Surrogate-model predictions (not simulated directly):

| Compound | Space group | Theory | Result |
|---|---|---|---|
| Y2HfO5 | Pnma | ML-HSE | electronic contribution to the dielectric constant 3.9 |
| KSrF6 | R-3 | ML-r²SCAN and HSE06 | electronic contribution to the dielectric constant 2.3 |
| Ni7GeO12 | P1 | ML-HSE06, on the structure from r²SCAN | electronic contribution to the dielectric constant 7.6 |
| Na2Zr3OF12 | R-3m | ML-r²SCAN | electronic contribution to the dielectric constant 2.5 |
| CuBiO3 | Pccn | ML-r²SCAN | r2SCAN electronic dielectric constant 8.0 |
| LaZrTaO6 | Pna21 | ML-HSE | electronic contribution to the dielectric constant 4.4 |
| LiAl2NbO6 | R3 | ML-HSE | electronic contribution to the dielectric constant 3.8 |
| IrI3 | C2/m | ML-HSE | electronic contribution to the dielectric constant 6.4 |
| Sr3MgN2Cl2 | Cm | ML-r²SCAN | electronic contribution to the dielectric constant 4.2 |
| Hf(PO4)Br | C2/c | ML-r²SCAN | electronic contribution to the dielectric constant 3.3 |
| BaNdGa3O7 | Cmm2 | ML-r²SCAN | electronic contribution to the dielectric constant 3.5 |
| SrCaZnSb2 | Cmc21 | ML-r²SCAN and r²SCAN+rVV10 | electronic contribution to the dielectric constant 11 |
| ordered In0.75Ga0.25S | Pm | ML-r²SCAN | electronic contribution to the dielectric constant 7.8 |
| La2BiV3O12 | C2/c | ML-r²SCANh | electronic contribution to the dielectric constant 4.4 |
| Gd2Hf2O5Se2 | I4/mmm | ML-HSE | electronic contribution to the dielectric constant 5.1 |
| AgBi2Mo2ClO9 | P-1 | ML-HSE | electronic contribution to the dielectric constant 4.5 |
| Mg2YTaO6 | P21/c | ML-r²SCAN | electronic contribution to the dielectric constant 4.0 |
| Mn2H4SeS | P1 | ML-r²SCAN | r2SCAN electronic dielectric constant 5.4 |
| Sr3P2O8 | R-3c | ML-r²SCAN and r²SCAN+rVV10 | electronic contribution to the dielectric constant 2.9 |
| Rb2B12H12 (rubidium dodecahydro-closo-dodecaborate) | Fm-3 | ML-r²SCAN | electronic contribution to the dielectric constant 2.5 |
| Ti5H12C5O6 | P-1 | ML-HSE | electronic contribution to the dielectric constant 4.1 |
| Mg3Al4C4S | R-3m | ML-HSE | electronic contribution to the dielectric constant 6.7 |
| ordered K1.75Rb0.25O | Fm-3m | ML-r²SCAN and r²SCAN+rVV10 | electronic contribution to the dielectric constant 2.9 |
| PrSiP3 | Pna21 | ML-r²SCAN | electronic contribution to the dielectric constant 12 |